Rough figures, taken from calculations and perturbed at random

4H-silicon carbide, (As_Si + Fᵢ) complex; approximate hybrid DFT (HSE06); binding energy of the complex (neutral pair from neutral constituents, energy cost of separating the pair) 3.36 eV